SrCaBe4N4 [P-3m1] was studied in ML-DFT (r2SCAN), where its predicted Eg equals 1.83 eV. Sc4Se3S [Pm-3m, No. 221] was studied in ML-r2SCAN+rVV10, where its predicted Eg equals 0.00 eV. Within ML-r2SCAN+rVV10, Na4SnO3 [Cc] is found to have a predicted Eg of 2.10 eV. LiMg14Cd4WO20 [P2/m, No. 10] was studied in ML-r2SCAN+U, where its predicted Eg equals 0.90 eV. BaIr2O6 [R3, No. 146] was studied in ML-DFT (r2SCAN), where its predicted Eg equals 0.00 eV. Ta2Mn5 [I4/mmm, No. 139] was studied in ML-DFT (r2SCAN), where its predicted Eg equals 0.00 eV. Within ML-DFT (PBEsol), Rb3AgPb2F9 [P-3m1, No. 164] is found to have a predicted Eg of 0.00 eV. Within ML-DFT (r2SCAN), Ca2Bi3Pt [Cm, No. 8] is found to have a predicted Eg of 0.00 eV. Within ML-DFT (r2SCAN), CaY6Ni7C7 [P42/mmc, No. 131] is found to have a predicted Eg of 0.00 eV. LiCoB2F10 [Pc] was studied in ML-r2SCAN+rVV10, where its predicted Eg equals 1.56 eV. Ag3Au2FeSe6 [C2, No. 5] was studied in ML-DFT (r2SCAN), where its predicted Eg equals 0.03 eV. Tm3B11Ru2Pt8 [P1, No. 1] was studied in ML-DFT (r2SCAN) (remark: 4f levels left out), where its predicted Eg equals 0.00 eV. Ti4SiBi4Te3O24 [Pm, No. 6] was studied in ML-DFT (r2SCAN), where its predicted Eg equals 2.36 eV. Within ML-DFT (r2SCAN), Sc4Nb5C4N5 [I4mm, No. 107] is found to have a predicted Eg of 0.00 eV. Within ML-DFT (r2SCAN), Ti6RhPd2 [Cm] is found to have a predicted Eg of 0.00 eV. La4Al [I4/m] was studied in ML-DFT (r2SCAN), where its predicted Eg equals 0.00 eV.